Within ML-r2SCAN+rVV10, BL OsNI (remark: this method failed a lab check) is found to have a work of adhesion (W_ad) of 0.32 J m-2.
bilayer ZrBr was studied in ML-r2SCAN+rVV10 (remark: this method failed a lab check), where its work of adhesion (W_ad) equals 0.28 J m-2.
Within ML-r2SCAN+rVV10, BL Cr3Te4 (remark: this method failed a lab check) is found to have a work of adhesion (W_ad) of 0.39 J m-2.
bilayer Na2Zr(OH)6 was studied in ML-r2SCAN+rVV10 (remark: this method failed a lab check), where its work of adhesion (W_ad) equals 0.45 J m-2.
bilayer Na2Si(OH)6 was studied in ML-r2SCAN+rVV10 (remark: this method failed a lab check), where its work of adhesion (W_ad) equals 0.46 J m-2.
bilayer Ta3SiTe6 was studied in ML-r2SCAN+rVV10 (remark: this method failed a lab check), where its work of adhesion (W_ad) equals 0.36 J m-2.
Within ML-r2SCAN+rVV10, BL NiS (remark: this method failed a lab check) is found to have a work of adhesion (W_ad) of 0.45 J m-2.
BL WSiTe3 was studied in ML-r2SCAN+rVV10 (remark: this method failed a lab check), where its work of adhesion (W_ad) equals 0.31 J m-2.